- AgVK2Cs12Te3S7 [P4bm, #100]: ML-r²SCAN+rVV10 incompressibility 16 GPa
- ScCa2SbO6 [C2/m, #12]: ML-r2SCAN m_h* 2.1 m0
- Hg2MgSe3 [Imm2, #44], Nd incorporated on the Hg sublattice: ML-HSE06 (remark: further charges may be stable; 4f levels left out) (1+/0) donor level above the valence band 1.0 eV
- CoAl(110) on YF3(010) (β-YF3 structure): ML-r²SCAN+rVV10 with HSE06 band edges Schottky barrier Φ_n 3.7 eV
- Y6Pb2CN [P-3], (0001) surface: ML-r2SCAN E_vac − E_F 3.5 eV
- La2Y3Si2Ir4Pd9 (21-30) surface [P-6m2, #187]: ML-r2SCAN specific surface energy 1.6 J/m²
- SiCaBON glass (28.8 at.% Si, 5.8 at.% Ca, 3.8 at.% B, 46.2 at.% O and 15.4 at.% N): ML-r²SCAN with HSE06's shift (remark: a learned potential made the glass; this method failed a lab check) predicted E_g (Tauc) 5.6 eV
- CrSbAs2Pb2O10 [P1], at 300 K: ML-r²SCAN+U lattice thermal conductivity without isotope scattering 1.3 W/m·K
- Ti4ZnCu6S4 [Amm2]: ML-r²SCAN+rVV10 incompressibility 138 GPa
- Sm2O2Te (101) [I4/mmm]/magnesium fluoride (100) [P42/mnm] junction: ML-r²SCAN+rVV10 with HSE06 band edges (remark: 4f levels left out) hole barrier from Sm2O2Te into MgF2 7.0 eV
- MgGd3Y3S8 [P63/mmc, #194]: ML-r²SCAN+rVV10 plasma frequency 2.3 eV
- CuGaZn2LuS6 [Pc, #7]: ML-r2SCAN heat of formation -1.1 eV atom⁻¹